Properties predicted by machine learning for real and hypothetical materials (not first-principles results):

| Formula | Space group | System | Method | Remark | Result |
|---|---|---|---|---|---|
| Sc6GeS3 | C2/m | neutral Sc vacancy, Sc-rich | ML-r2SCAN | - | formation energy 1.3 eV |
| amorphous Te9Ge7Si3Se81 | - | - | ML-r²SCAN+D3 | a learned potential made the glass | predicted gap without tail states 1.5 eV |
| CaMg5Ta2O2N6(0 0 1) | P1 | from the bulk band edges | ML-r2SCAN | - | ionization energy 3.8 eV |
| amorphous Co82Mg18 oxide | - | - | ML-r²SCAN with HSE06's shift | a learned potential made the glass; this method failed a lab check | predicted Tauc gap 3.7 eV |
| interface between crystalline PbV and amorphous HfSiO4, with 7 O/nm² at the interface | - | - | ML-r2SCAN | a learned potential made the glass | unrelaxed work of separation 1.3 J/m² |
| amorphous Pr0.8P0.2O1.7 gate dielectric on monolayer WS2 | - | - | ML-r²SCAN with hybrid band edges | a learned potential made the glass; this method failed a lab check; 4f levels left out | electron barrier 3.4 eV |
| GaAsSb (93.75% Sb)/AlAsSb (31.25% Sb) heterojunction, coherently strained to (001)-oriented In0.375Al0.625As | - | - | ML-HSE06 with spin–orbit coupling | this method failed a lab check | hole barrier from the first layer into the second 1.1 eV |
| AlGaTe2 | R3m | - | ML-r2SCAN | - | shear modulus 12 GPa |
| Gd/In2AsP (110) metal-semiconductor junction | - | - | ML-r²SCAN with HSE06 band edges | this method failed a lab check; 4f levels left out | electron barrier -0.1 eV |
| amorphous In0.9Ca0.1O1.24N0.14 gate dielectric on GaN | - | - | ML-r²SCAN with hybrid band edges | a learned potential made the glass; this method failed a lab check | electron barrier -1.5 eV |
| SrMnRu2O8 | C2/m | - | ML-HSE06 | - | predicted band gap 0.9 eV |
| AgZnTi(NbO4)3 | R3c | neutral Zn vacancy, Zn-rich | ML-r2SCAN | - | formation energy 5.3 eV |
| Al0.75Ga0.25As0.875Sb0.125/AlAs on ZnSe0.9375Te0.0625(110) | - | - | ML-HSE06 with spin–orbit coupling | this method failed a lab check | hole barrier from the first layer into the second 0.4 eV |
| Si0.71875Ge0.21875Sn0.0625/SiGe (81.25% Ge) heterojunction, coherently strained to (110)-oriented Ge | - | - | ML-HSE06 with spin–orbit coupling | this method failed a lab check | electron barrier from the first layer into the second 0.2 eV |
| CaGeSe2 | P21/m | - | ML-r2SCAN | - | electronic permittivity by r2SCAN 11 |
| interface between PdAu and amorphous SiO2 | - | - | ML-r2SCAN | a learned potential made the glass; this method failed a lab check | effective work function 4.9 eV |